Estimated by a model fitted to DFT

hexagonal Mo2GaC(0001)/body-centered cubic Li(100) by ML-predicted r2SCAN+rVV10 -> interfacial work of separation 2.54 J/m^2
orthorhombic Cu3Ge(001)/cubic GeTe(100) by ML-predicted r2SCAN+rVV10 (remark: this method failed a lab check: work of separation) -> interfacial work of separation 1.26 J/m^2
hexagonal Hf(10-11)/tetragonal Y2BiO2(101) by ML-predicted r2SCAN+rVV10 -> interfacial work of separation 2.4 J/m^2
P4/nmm BiOI(001) on R-3m NaLuS2(0001) by ML-predicted r2SCAN+rVV10 -> interfacial work of separation 0.29 J/m^2
P63/mmc MoSe2(0001) on P-3m1 MgBe2N2(10-11) by ML-predicted r2SCAN+rVV10 -> interfacial work of separation 0.44 J/m^2
trigonal HfS2(0001)/monoclinic As2Te3(001) by ML-predicted r2SCAN+rVV10 -> interfacial work of separation 0.27 J/m^2
Pm-3m ScAl3(100) on Fm-3m Cu(111) by ML-predicted r2SCAN+rVV10 -> interfacial work of separation 3.12 J/m^2
MoSi2-type OsAl2(110)/β-CdUO4(010) by ML-predicted r2SCAN+rVV10 -> interfacial work of separation 1.43 J/m^2
tetragonal Ti4O5(101)/orthorhombic CuTe(001) by ML-predicted r2SCAN+rVV10 -> interfacial work of separation 2.04 J/m^2
P63/mmc Ru(0001) on Pm-3n Mo3Si(111) by ML-predicted r2SCAN+rVV10 -> interfacial work of separation 4.99 J/m^2
P4/mmm CoPt(001) on C2/c SrGa4O7(110) by ML-predicted r2SCAN+rVV10 (remark: this method failed a lab check: work of separation) -> interfacial work of separation 1.81 J/m^2
P6/mmm ThIr5(11-21) on P3121 BeF2(10-10) by ML-predicted r2SCAN+rVV10 (remark: this method failed a lab check: work of separation) -> interfacial work of separation 1.09 J/m^2
tetragonal TiAl(110)/face-centered cubic Ni(100) by ML-predicted r2SCAN+rVV10 -> interfacial work of separation 4.93 J/m^2
TaN(11-20) (P-6m2)/tetragonal Ta2Ni(110) by ML-predicted r2SCAN+rVV10 -> interfacial work of separation 4.82 J/m^2
tetragonal MgF2(110)/SiC(110) (F-43m) by ML-predicted r2SCAN+rVV10 -> interfacial work of separation 1.33 J/m^2
Fm-3m ZrB12(111) on I4/mmm BaO2(001) by ML-predicted r2SCAN+rVV10 (remark: this method failed a lab check: work of separation) -> interfacial work of separation 0.76 J/m^2
hexagonal MoN(11-20)/hexagonal AgCoO2(0001) by ML-predicted r2SCAN+rVV10 (remark: this method failed a lab check: work of separation) -> interfacial work of separation 2.51 J/m^2
hexagonal Pr(0001)/hexagonal MoSe2(0001) by ML-predicted r2SCAN+rVV10 (remark: this method failed a lab check: work of separation) -> interfacial work of separation 1.28 J/m^2
Fddd TiGe2(111) on I41/amd MoB(001) by ML-predicted r2SCAN+rVV10 -> interfacial work of separation 2.69 J/m^2
Fd-3m Ti2C(100) on Pbcn Rh2S3(100) by ML-predicted r2SCAN+rVV10 (remark: this method failed a lab check: work of separation) -> interfacial work of separation 3.48 J/m^2
cubic MgAl2O4(100)/orthorhombic CsPbBr3(010) by ML-predicted r2SCAN+rVV10 -> interfacial work of separation 1.12 J/m^2
orthorhombic perovskite YScO3(001)/cubic Cu3TaSe4(110) by ML-predicted r2SCAN+rVV10 -> interfacial work of separation 0.96 J/m^2
P63/mmc Tb(0001) on R-3c Al2O3(0001) by ML-predicted r2SCAN+rVV10 (remark: this method failed a lab check: work of separation) -> interfacial work of separation 2.27 J/m^2
Pnma Sr2Si(100) on P63mc AlN(10-10) by ML-predicted r2SCAN+rVV10 -> interfacial work of separation 1.51 J/m^2
trigonal Ta2C(10-10)/cubic V3Ge(100) by ML-predicted r2SCAN+rVV10 -> interfacial work of separation 5.63 J/m^2
cubic Ir3Ge7(110)/orthorhombic In4Te3(010) by ML-predicted r2SCAN+rVV10 (remark: this method failed a lab check: work of separation) -> interfacial work of separation 0.84 J/m^2
pyrochlore Bi2Ir2O7(111)/cubic NiAl(111) by ML-predicted r2SCAN+rVV10 -> interfacial work of separation 3.12 J/m^2
P63/mmc Zn(0001) on P63/mmc AuSn(0001) by ML-predicted r2SCAN+rVV10 -> interfacial work of separation 1.91 J/m^2
I4/mmm Pa(110) on P42/mnm NiF2(101) by ML-predicted r2SCAN+rVV10 (remark: this method failed a lab check: work of separation) -> interfacial work of separation 1.71 J/m^2
TiO2(112) (I41/amd)/rhombohedral LiCoO2(10-14) by ML-predicted r2SCAN+rVV10 -> interfacial work of separation 0.95 J/m^2
orthorhombic NbB(010)/rhombohedral Ga2O3(10-11) by ML-predicted r2SCAN+rVV10 (remark: this method failed a lab check: work of separation) -> interfacial work of separation 3.07 J/m^2
trigonal GeO2(10-10)/rhombohedral AlF3(10-11) by ML-predicted r2SCAN+rVV10 -> interfacial work of separation 1.88 J/m^2